Estimates from a network trained on simulations (not simulated directly)

Within ML-DFT-r2SCAN, monoclinic Ag₈Ga₂Al₄Ca in No. 12 is found to have a formation energy of -0.11 eV per atom. orthorhombic Sn₂LiSe₃ in No. 71 was studied in ML-DFT-HSE06, where its predicted band gap equals 0.00 eV. Within ML-r²SCAN with HSE06 band edges, a zinc-on-cobalt antisite in hexagonal Zn₂CoCa₂P₃ in No. 194 (remark: further charges may be stable) is found to have a transition level above valence band (+1/0) of 0.36 eV. Within ML-r²SCAN with HSE06's shift, a-(Nb₂O₅)₀.₄₅₅(B₂O₃)₀.₁₉₈(SiO₂)₀.₃₄₇ (remark: a learned potential made the glass; this method failed a lab check) is found to have a predicted Tauc gap of 4.39 eV. tetragonal Mo₃Ge₂Pt₄(001) in No. 139 was studied in ML-DFT-r2SCAN, where its surface energy equals 1.06 J/m². Within ML-r²SCAN with HSE06's shift, a-Ti₄₂Te₂₈Se₃₀ (at.%) (remark: a learned potential made the glass; this method failed a lab check) is found to have a predicted Tauc gap of 1.66 eV. CdO(100) (Fm-3m) with a ZrO₂(100) (Pca2₁) overlayer was studied in ML-r²SCAN+rVV10 (remark: this method failed a lab check), where its work of separation equals 1.42 J/m². Within ML-DFT-r2SCAN, Yb₃Ge₅/GaN(10-10) is found to have an interface energy of 1.17 J/m². trigonal ScRaAtO₆ in No. 149 was studied in ML-DFT-r2SCAN (remark: without LO-TO splitting), where its highest zone-center phonon frequency equals 639 cm⁻¹. YPt₂(111) (Fd-3m) on top of SrV₂O₆(001) (Pnma) was studied in ML-r²SCAN+rVV10 with HSE06 band edges (remark: this method failed a lab check), where its electron barrier equals 0.52 eV. tetragonal PtIrNbMn in No. 140 was studied in ML-DFT-r2SCAN, where its shear modulus equals 111 GPa. monoclinic IRuSi₂(013) in No. 11 was studied in ML-DFT-r2SCAN, where its work function equals 4.69 eV. Within ML-r²SCAN+rVV10, amorphous Mo53Si47 oxide (remark: a learned potential made the glass) is found to have a density of 3.54 g/cm³. hexagonal Cu₆La₂Ba in No. 191 was studied in ML-DFT-r2SCAN, where its predicted band gap equals 0.00 eV. Within ML-r²SCAN+rVV10, a-Zr₀.₅₉Y₀.₃₁Hf₀.₁O₀.₃₀₆N₁.₀₂₆ (remark: a learned potential made the glass) is found to have a density of 5.83 g/cm³. hexagonal Mn₃Sc₃La₂S₁₁ in No. 176 was studied in ML-optB86b-vdW, where its formation energy equals -1.61 eV per atom. monoclinic W₂CrYO₈ in No. 13 was studied in ML-r²SCAN+U, where its predicted band gap equals 1.15 eV. trigonal Al₁₁Pd₈(11-20) in No. 156 was studied in ML-DFT-r2SCAN, where its surface energy equals 1.44 J/m². Within ML-RPBE, rhombohedral Sb₅Cu₃(10-14) in No. 166 is found to have an adsorption energy of O by RPBE of 0.95 eV. Within ML-DFT-r2SCAN, tetragonal CuSrTeF(101) in No. 129 (from the bulk band edges) is found to have an ionization potential of 3.61 eV. Within ML-r²SCAN+U, monoclinic V₃KTeAs₂O₁₃ in No. 4 is found to have a predicted band gap of 2.55 eV. tetragonal Co₂LuO₄(101) in No. 88 (from the bulk band edges) was studied in ML-DFT-r2SCAN, where its ionization potential equals 4.60 eV. Within ML-HSE06 with spin–orbit coupling, InAs/CdSe on GaAs(001) (remark: this method failed a lab check) is found to have an electron barrier from the first layer into the second of 0.08 eV. Within ML-DFT-HSE06, LiNa7Ba4Mg4(PO4)8 in P1 is found to have a predicted band gap of 6.81 eV. amorphous Ti92Te8 oxide was studied in ML-r²SCAN+rVV10 (remark: a learned potential made the glass), where its formation energy equals -3.11 eV/atom. Within ML-r²SCAN+rVV10, amorphous Ti91Na9 oxynitride with 29% N (remark: a learned potential made the glass) is found to have a Young's modulus of 141 GPa. TaNi₃/ZnS(110) was studied in ML-DFT-r2SCAN, where its interface energy equals 1.34 J/m². The Te–Zn antisite pair in cubic ordered ZnTe₀.₁₂₅Se₀.₈₇₅ in No. 216 (charge: 0) was studied in ML-DFT-r2SCAN, where its energy to exchange two nearby atoms equals 5.62 eV. SrGa2Br6Cl2 in C2/m was studied in ML-DFT-HSE06, where its predicted band gap equals 4.70 eV. Within ML-r²SCAN+rVV10, ScVO₄(101) (I4₁/amd) with a CdTe(110) (F-43m) overlayer (remark: this method failed a lab check) is found to have a work of separation of 0.36 J/m². Within ML-r²SCAN+U, monoclinic HfCrSbO₆ in No. 14 (remark: without LO-TO splitting) is found to have a highest zone-center phonon frequency of 793 cm⁻¹. triclinic Hf₂SrF₁₂ in No. 2 was studied in ML-r²SCAN+rVV10, where its bulk modulus equals 31.6 GPa.